Estimates, from a fitted model

# ML-estimated energy of formation [eV/atom]; ML-estimated Debye temperature [K]; ML-estimated volume per atom [Å³]
ZnH2 (zinc hydride) | 0.04, 326, 11.14
O9Rb2Si4 | -3.0, 540, 13.20
CFe2O5 | -1.6, 532, 10.17
PrH4O5 | -1.7, 335, 9.69
CoI3 | -0.26, 122, 33.9
Ga11La4Se22 | -1.2, 230, 25.4
Mg5Pb3 | -0.14, 216, 26.5
RuW | -0.01, 395, 14.61